Surrogate-model predictions

Nb₂GaC(0001) deposited on KBrO₃(112̄0) | ML-r2SCAN+rVV10 (remark: this method failed a lab check: work of separation) | ideal work of separation (W_sep) 7.14 J/m^2
R-3m LiPb(01-12) on P63/mmc Os(10-11) | ML-r2SCAN+rVV10 | ideal work of separation (W_sep) 2.82 J/m^2